A fitted model's guesses for known or invented materials (not calculations).

Calculations on GeNbP3S12 (space group R3c, #161) with ML-DFT (r2SCAN) yield a bulk modulus B of 21 GPa.
Calculations on Mo4Nb15C4N2 (space group C2/c, #15) with ML-DFT (r2SCAN) yield a bulk modulus B of 241 GPa.